Machine-learning estimates, not calculations

Task: estimate the ML-r2SCAN+rVV10 result for C2/m MgV<sub>2</sub>O<sub>6</sub>(001) grown on R-3c RhF<sub>3</sub>(01-12).
Answer: work of separation 1.54 J/m²

Q: What does ML-r2SCAN+rVV10 give for Os(0001) on PbF2(111) (fluorite structure) (remark: this method failed a lab check: a work of adhesion's change between two substrates)?
A: The work of separation is 1.04 J/m².